Predictions of a model fitted to DFT for materials that may not exist (not first-principles results)

[ML-r2SCAN meta-GGA] FeNi3 in Pm-3m, Fe and Ni on each other's sites, charge: 0: energy to exchange two nearby atoms = 0.63 eV
[ML-r2SCAN meta-GGA] MoPd12Rh5WAu5 in P3m1, Au and W on each other's sites, charge: 0: energy to exchange two nearby atoms = 0.05 eV
[ML-r2SCAN meta-GGA] Pt2Bi in P63/mmc, Bi and Pt on each other's sites, charge: 0: energy to exchange two nearby atoms = 1.90 eV
[ML-r2SCAN+rVV10] Sn7AuSe9 in P4/mmm, Sn and Se on each other's sites, charge: 0: energy to exchange two nearby atoms = 1.27 eV
[ML-r2SCAN meta-GGA] Heusler ErAg2In, Ag and Er on each other's sites, charge: 0: energy to exchange two nearby atoms = 1.51 eV
[ML-r2SCAN meta-GGA] Li6TlSn3 in P21/m, Sn and Tl on each other's sites, charge: 0: energy to exchange two nearby atoms = 0.10 eV
[ML-r2SCAN meta-GGA] CaGa2B2O7 in Cmcm, Ca and B on each other's sites, charge: 0: energy to exchange two nearby atoms = 4.11 eV
[ML-r2SCAN meta-GGA] VGa in Cmcm, Ga and V on each other's sites, charge: 0: energy to exchange two nearby atoms = 2.41 eV
[ML-r2SCAN+U] BaFe2(PS4)2 in P1, Fe and Ba on each other's sites, charge: 0: energy to exchange two nearby atoms = 2.93 eV
[ML-r2SCAN meta-GGA] Lu2NbVO6 in P1, Lu and Nb on each other's sites, charge: 0: energy to exchange two nearby atoms = 1.01 eV
[ML-r2SCAN meta-GGA] Ta5Nb4Au in P4/mmm, Au and Nb on each other's sites, charge: 0: energy to exchange two nearby atoms = 0.29 eV
[ML-r2SCAN meta-GGA] CaNiRhSn2 in P4/nmm, Ni and Rh on each other's sites, charge: 0: energy to exchange two nearby atoms = 0.32 eV
[ML-r2SCAN meta-GGA] SrAcFeTaO6 in P1, Ta and Sr on each other's sites, charge: 0: energy to exchange two nearby atoms = 4.09 eV
[ML-r2SCAN meta-GGA] NiGa3 in P4/mmm, Ni and Ga on each other's sites, charge: 0: energy to exchange two nearby atoms = 1.23 eV
[ML-r2SCAN meta-GGA] Ti2Zn3B in P6222, Ti and Zn on each other's sites, charge: 0: energy to exchange two nearby atoms = 1.93 eV
[ML-r2SCAN meta-GGA] Pd3Ni in Pm-3m, Pd and Ni on each other's sites, charge: 0: energy to exchange two nearby atoms = 0.07 eV
[ML-r2SCAN+U] SrNdInO4 in I4mm, Sr and In on each other's sites, charge: 0: energy to exchange two nearby atoms = 1.93 eV
[ML-r2SCAN meta-GGA] Ca2NbO2(AsO4) in Cmc21, Nb and Ca on each other's sites, charge: 0: energy to exchange two nearby atoms = 3.38 eV
[ML-r2SCAN meta-GGA] CaHf4S8 in R-3m, Ca and Hf on each other's sites, charge: 0: energy to exchange two nearby atoms = 0.67 eV
[ML-r2SCAN+rVV10] TiNiTe5 in Cmcm, Ti and Ni on each other's sites, charge: 0: energy to exchange two nearby atoms = 1.37 eV
[ML-r2SCAN meta-GGA] Ga4GeO8 in C2/m, Ga and Ge on each other's sites, charge: 0: energy to exchange two nearby atoms = 0.30 eV
[ML-r2SCAN meta-GGA] Ca4Zn2Sb6Pd15 in Amm2, Zn and Ca on each other's sites, charge: 0: energy to exchange two nearby atoms = 1.27 eV
[ML-r2SCAN meta-GGA] ZrRhIn in Pnma, Zr and In on each other's sites, charge: 0: energy to exchange two nearby atoms = 1.00 eV
[ML-r2SCAN+U] NbV2O6 in Pca21, Nb and O on each other's sites, charge: 0: energy to exchange two nearby atoms = 8.66 eV
[ML-r2SCAN meta-GGA] Fe6TePtS12O2 in Pmma, Fe and Te on each other's sites, charge: 0: energy to exchange two nearby atoms = 2.35 eV
[ML-r2SCAN meta-GGA] Ti3Si2 in P4/mbm, Ti and Si on each other's sites, charge: 0: energy to exchange two nearby atoms = 4.37 eV
[ML-r2SCAN meta-GGA] silver tungsten oxide (Ag2WO4) in Pnnm, Ag and O on each other's sites, charge: 0: energy to exchange two nearby atoms = 4.25 eV
[ML-r2SCAN meta-GGA] TiNb3S6 in P6322, Nb and Ti on each other's sites, charge: 0: energy to exchange two nearby atoms = 1.22 eV
[ML-r2SCAN+rVV10] Cu3HfTe4 in P-43m, Cu and Hf on each other's sites, charge: 0: energy to exchange two nearby atoms = 1.69 eV
[ML-r2SCAN+rVV10] Cu2CdGeS4 in I-42m, Cd and Cu on each other's sites, charge: 0: energy to exchange two nearby atoms = 0.36 eV
[ML-r2SCAN meta-GGA] dicalcium stannate (Ca2SnO4) in Pbam, Ca and Sn on each other's sites, charge: 0: energy to exchange two nearby atoms = 1.98 eV
[ML-r2SCAN+rVV10] MgCdSe2 in I-42d, Mg and Cd on each other's sites, charge: 0: energy to exchange two nearby atoms = 0.07 eV